Q: What does ML-DFT-r2SCAN give for a neutral C vacancy in Mg4Ti5NbC2 in P21/m?
A: The net magnetic moment of the vacancy supercell relative to the pristine supercell is 0.004 Bohr magnetons.

Q: What does ML-r2SCAN+U shifted to the HSE06 gap give for CuMn3Ba2O9 in P3c1?
A: The ordinary-ray index of refraction at a wavelength of 589 nm is 2.53.

Task: estimate the ML-DFT-r2SCAN result for La3 P4 Si1 in Cmmm, No. 65.
Answer: minimum unscreened ħω_p over polarizations 2.50 eV

Task: estimate the ML-DFT-r2SCAN result for Ba2 Ca6 Fe3 S14 Sm3 in P-1, No. 2.
Answer: C44 35.9 GPa

Task: estimate the ML-r2SCAN+rVV10 with HSE06 band edges result for tantalum nitride (10-11) [P-6m2] on a MgMoN2(0001) [P63/mmc] substrate (remark: this method failed a lab check).
Answer: hole Schottky barrier -0.05 eV

Q: What does ML-r2SCAN+rVV10 shifted to the HSE06 gap give for Br4 H3 Tl1 in R-3c, No. 167?
A: The refractive index in the long-wavelength limit is 1.89.

Task: estimate the ML-DFT-HSE06 result for K1 Li1 O4 S1 in Pnma, No. 62.
Answer: double refraction 0.006

Task: estimate the ML-DFT-r2SCAN result for Ge1 P1 Ru2 in P21/m, No. 11.
Answer: interband contribution to ε2 at 2 eV 15.9